Properties predicted by machine learning for materials that may not exist:

YH2CPO6 (C2/m) | ML-HSE | optical permittivity ε_opt 2.68
Li2Ni(SeO4)2·2H2O (P-1) | ML-HSE | optical permittivity ε_opt 2.74
HfSiNb2Te6N2 (P-1) | ML-r²SCAN | ion-clamped dielectric constant (r²SCAN) 12.2
MoSi2O6 (C2/c) | ML-HSE | optical permittivity ε_opt 3.33
Tl3Hf3Rb2KSe9 (P2_1) | ML-r²SCAN | ion-clamped dielectric constant (r²SCAN) 6.03
Hg2ZnTe2S (Cmc21) | ML-r²SCAN | ion-clamped dielectric constant (r²SCAN) 10.3
TiZrPb2O8 (P2/c) | ML-HSE | optical permittivity ε_opt 5.31
PaGdO4 (I-4c2) | ML-HSE06, on the structure from r2SCAN | high-frequency dielectric constant (HSE06) 4.70
Al3Cu2AgO6 (P-3m1) | ML-r²SCAN | ion-clamped dielectric constant (r²SCAN) 5.49
Ga(OH)2Cl·2H2O (C2/c) | ML-HSE | optical permittivity ε_opt 2.41
BiLaLiH (P4/nmm) | ML-r²SCAN | ion-clamped dielectric constant (r²SCAN) 15.0
AlGaAg2Se4 (I-4) | ML-r2SCAN and r2SCAN+rVV10 | optical permittivity ε_opt 6.86
PbFCl-type NdOCl | ML-r²SCAN | optical permittivity ε_opt 4.01
MnHfS3O12 (P1) | ML-HSE | optical permittivity ε_opt 2.54
GaRh15Mg8O32 (R-3m) | ML-PBE0 | optical permittivity ε_opt 4.93
TaMgHfLiN4 (P2_1/c) | ML-r²SCAN | optical permittivity ε_opt 8.4
Zr4V6Ni8S21O10 (P-1) | ML-HSE | optical permittivity ε_opt 7.75
BSeS (P1) | ML-r2SCAN and r2SCAN+rVV10 | optical permittivity ε_opt 5.54
MoMg2CaN4 (Pmn2_1) | ML-r²SCAN | optical permittivity ε_opt 4.93
GaN9 (R-3) | ML-r²SCAN | ion-clamped dielectric constant (r²SCAN) 2.76
ZrCuAgS3 (Pnma) | ML-HSE | optical permittivity ε_opt 8.0
CuFe2P4S14 (P2_1/c) | ML-r2SCAN+U and HSE06 | optical permittivity ε_opt 5.57
PbCd14Se16 (Cm) | ML-r²SCAN | optical permittivity ε_opt 7.22
Ga3Li2AsO8 (R-3m) | ML-r²SCAN | ion-clamped dielectric constant (r²SCAN) 3.49
Cs6NaLiP4O14 (Cc) | ML-r²SCAN | optical permittivity ε_opt 2.49
KPN2 (I-42d) | ML-r²SCAN | optical permittivity ε_opt 3.79
TaHfO3N (Amm2) | ML-r2SCAN+U and HSE06 | optical permittivity ε_opt 5.46
NaScSi2O6 (C2/c) | ML-r2SCAN+U and HSE06 | optical permittivity ε_opt 2.81
Rb2BaMg2Te3Se3 (P-1) | ML-r²SCAN | optical permittivity ε_opt 5.38
Ta2MgLi2O7 (Cmcm) | ML-HSE | optical permittivity ε_opt 3.89
TaFeSrBaO6 (F-43m) | ML-PBE0 | optical permittivity ε_opt 4.71
Pu2Zn4Co6Rh2O19 (Cc) | ML-r2SCAN+U and HSE06 | optical permittivity ε_opt 5.66